* monoclinic C₁₈H₈Ag₃N₃S₃ (C2/c, monoclinic): ML-r²SCAN+rVV10 average electron effective mass 4 m0
* amorphous Ta-doped Al₂O₃ (23 cation % Ta): ML-r2SCAN meta-GGA (remark: a learned potential made the glass) ε(0) 11
* Ti3Au3O (Fd-3m): ML-r2SCAN meta-GGA average linear thermal expansion coefficient at room temperature 11 ×10⁻⁶ K⁻¹
* cubic Co5 Ru3 (I4̄3m, cubic): ML-r2SCAN meta-GGA shear modulus 90 GPa
* rhombohedral Ga₂O₃(0001) on a trigonal BaMg₂Sb₂(0001) substrate: ML-r²SCAN+rVV10 with HSE06 band edges band offset VBM(Ga₂O₃) − VBM(BaMg₂Sb₂) -3.8 eV
* tetragonal Ba5 Be2 O15 Ta3 (P4̄m2, tetragonal): ML-HSE06 hybrid DFT estimated electronic band gap 0.0 eV
* β-(Al₀.₁₂₅Ga₀.₈₇₅)₂O₃/β-(In₀.₂₅Ga₀.₇₅)₂O₃ heterojunction, strained to β-Al₁.₅Ga₀.₅O₃ (2̄01): an ML model of a dielectric-dependent hybrid with spin–orbit coupling (remark: this method failed a lab check) band offset VBM(β-Al₀.₂₅Ga₁.₇₅O₃) − VBM(β-In₀.₅Ga₁.₅O₃) -0.4 eV
* monoclinic Ga1 Rh1 Y2 (C2/m, monoclinic): ML-r2SCAN meta-GGA shear modulus 23 GPa
* AlGaN (Al content 6.25%)/In₀.₁₈₇₅Al₀.₂₅Ga₀.₅₆₂₅N heterojunction, strained to GaN (101̄0): ML-HSE06 with spin–orbit coupling (remark: this method failed a lab check) band offset CBM(In₀.₁₈₇₅Al₀.₂₅Ga₀.₅₆₂₅N) − CBM(Al₀.₀₆₂₅Ga₀.₉₃₇₅N) -0.3 eV
* rhombohedral Bi1 Ge1 Te3 (R3̄, rhombohedral): ML-r²SCAN+rVV10 (remark: without LO-TO splitting) highest optical phonon frequency at Γ 283 cm^-1
* SrReO2N (Pmma): ML-r2SCAN meta-GGA estimated electronic band gap 0.0 eV
* cubic Cu7 Zn1 (Fm3̄m, cubic), (110)-oriented surface: ML-r2SCAN meta-GGA surface energy γ 1.7 J/m²